Surrogate-model predictions

Crystal  Theory  Remark  Work of separation [J/m²]
Pm-3m AuZn(110) on Pm-3m YPd3(100)  estimated r2SCAN+rVV10  -  3.15
PtGe2(110) [Pnnm] grown on WSe2(0001) [P63/mmc]  estimated r2SCAN+rVV10  this method failed a lab check: work of separation  0.33
Rh(001) in contact with IrSi(011)  estimated r2SCAN+rVV10  this method has passed no lab check, and failed one on pairs that react  4.23
SnO2(110) [P42/mnm] grown on Ga2Te5(100) [I4/m]  estimated r2SCAN+rVV10  -  0.52
LiB3O5(100) [Pna21] grown on ZnS(110) [F-43m]  estimated r2SCAN+rVV10  -  0.8
NaScO2(10-14) [R-3m] grown on KH(100) [Fm-3m]  estimated r2SCAN+rVV10  -  0.39
YbPd(111) [Pm-3m] grown on C(111) [Fd-3m]  estimated r2SCAN+rVV10  this method failed a lab check: work of separation  3.44
ZnGa2O4(100) [Fd-3m] grown on LiI(110) [Fm-3m]  estimated r2SCAN+rVV10  -  0.98